Estimated by a model fitted to DFT

a P-4m2 CdZnTe2(100) [zincblende (110)]/P6222 chromium disilicide (10-10) stack was studied in estimated r²SCAN+rVV10, where its work of separation per unit area equals 1.53 J m-2.
Within estimated r²SCAN+rVV10, a P63/mmc samarium(0001)/C2/m niobium diantimonide (10-1) stack is found to have a work of separation per unit area of 2.24 J m-2.
a Fd-3m LaMg2(110)/R-3m RbSmO2(0001) stack was studied in estimated r²SCAN+rVV10 (remark: this method failed a lab check: work of separation), where its work of separation per unit area equals 0.26 J m-2.
Within estimated r²SCAN+rVV10, a P63/mmc trititanium aluminide (10-10)/Cmcm indium phosphate (001) stack (remark: this method failed a lab check: work of separation) is found to have a work of separation per unit area of 3.47 J m-2.